Compound & Functional & Remark & Static dielectric constant \\
\hline
a-Zr₀.₆₄W₀.₃₆O₂.₃₆ & ML-DFT (r2SCAN) & a learned potential made the glass & 17.3 \\
a-Zn₀.₅₁Mg₀.₄₁Hf₀.₀₈O₁.₀₈ & ML-DFT (r2SCAN) & a learned potential made the glass & 12.2 \\
amorphous hafnium yttrium aluminum lanthanum oxynitride (Y/(Hf+Y+Al+La) = 0.2, Al/(Hf+Y+Al+La) = 0.18, La/(Hf+Y+Al+La) = 0.07, N/(N+O) = 0.24) & ML-DFT (r2SCAN) & a learned potential made the glass & 19.7 \\
a-Ga₀.₄₅Sn₀.₃₆Zr₀.₁₉O₁.₇₇ & ML-DFT (r2SCAN) & a learned potential made the glass & 14.6 \\
a-Nb₀.₄₄La₀.₃Hf₀.₂₆O₂.₀₇ & ML-DFT (r2SCAN) & a learned potential made the glass & 22.0 \\
amorphous Al51Si49 oxynitride with 30% N & ML-DFT (r2SCAN) & a learned potential made the glass & 7.5 \\
amorphous Ba56H40P4 oxide & ML-DFT (r2SCAN) & a learned potential made the glass & 14.4 \\
amorphous Fe75Y25 oxynitride with 79% N & ML-DFT (r2SCAN) & a learned potential made the glass & 18.8 \\
a-Si₀.₃₅Sr₀.₃₃La₀.₂₁Hf₀.₁₁O₁.₅₆ & ML-DFT (r2SCAN) & a learned potential made the glass & 12.9 \\
amorphous Si94Ge6 at 2.368 g/cm³ & ML-DFT (r2SCAN) & a learned potential made the glass & 17.1 \\
amorphous Te11Si10Se79 & ML-DFT (r2SCAN) & a learned potential made the glass & 9.8 \\
amorphous silicon calcium oxynitride (Ca/(Si+Ca) = 0.23, N/(N+O) = 0.17) & ML-DFT (r2SCAN) & a learned potential made the glass & 6.90 \\
amorphous Ti52Si48 oxide & ML-DFT (r2SCAN) & a learned potential made the glass & 9.9 \\
amorphous Ge55Ti10Ta30Se5 & ML-DFT (r2SCAN) & a learned potential made the glass & 19.3 \\
amorphous La47Y35Ti18 oxide & ML-DFT (r2SCAN) & a learned potential made the glass & 22.7 \\
amorphous silicon-hydrogen (62 at.% Si and 38 at.% H, ρ = 1.882 g/cm³) & ML-DFT (r2SCAN) & a learned potential made the glass & 10.2 \\
a-Hf₀.₇₁Ti₀.₁₅Zr₀.₀₇Si₀.₀₇Ox & ML-DFT (r2SCAN) & a learned potential made the glass & 19.1 \\
a-Zr₀.₅Ta₀.₂₁B₀.₁₅Si₀.₁₄O₂.₀₃ & ML-DFT (r2SCAN) & a learned potential made the glass & 15.5 \\
amorphous hafnium aluminum lanthanum oxynitride (Al/(Hf+Al+La) = 0.24, La/(Hf+Al+La) = 0.19, N/(N+O) = 0.29) & ML-DFT (r2SCAN) & a learned potential made the glass & 20.2 \\
a-Si₀.₅₈Sr₀.₃₂B₀.₁O₁.₆₃ & ML-DFT (r2SCAN) & a learned potential made the glass & 7.13 \\
a-B₀.₄₅P₀.₄₁Sr₀.₁₄O₁.₈₄ & ML-DFT (r2SCAN) & a learned potential made the glass & 5.37 \\
amorphous P93Sb7 oxide & ML-DFT (r2SCAN) & a learned potential made the glass & 6.07 \\
a-In₀.₇₈Hf₀.₂₂O₁.₆₁ & ML-DFT (r2SCAN) & a learned potential made the glass & 17.3 \\
amorphous In58Zn31Ga11 oxide & ML-DFT (r2SCAN) & a learned potential made the glass & 14.9 \\